However they are worded, all statements below give machine-learned estimates of the named method's results, not calculations or measurements. Some random noise has been added.

Turning to substitutional N on the Si site where Ti5Sn3 meets Si(111) (remark: an idealized interface), the ML-predicted r2SCAN interface segregation energy amounts to -3.2 eV.
The ML-predicted r2SCAN functional places the interfacial segregation energy for Te occupying one Si site at an interface site in the Ga (α-gallium)/SiGe(001) stack (remark: an idealized interface) at -1.72 eV.
Evaluating the bulk-to-interface segregation energy for substitutional Sn on the Si site placed at the TiNi (relaxed from COD 9010010)-on-SiGe(110) interface (remark: an idealized interface) with ML-predicted r2SCAN gives -0.29 eV.
At the ML-predicted r2SCAN level, the segregation energy (minimum dopant energy over interface sites minus its energy within the semiconductor) for the Zn-on-Si substitution in the interfacial region of Sr/Si(110) (remark: an idealized interface) is -2.0 eV.
The ML-predicted r2SCAN prediction for the segregation energy (best interface site versus semiconductor bulk, negative values favour pile-up) of a single Sc interstitial at the interface between Ni5Ga3 and Si(001) (remark: an idealized interface) is -2.60 eV.
Estimated segregation energy (energy change on moving the dopant from inside the semiconductor to its most stable interface site) for substitutional As on the Ge site at the Ge(111) face beneath a layer of ZrSi2 (remark: an idealized interface) (ML-predicted r2SCAN): -1.5 eV.
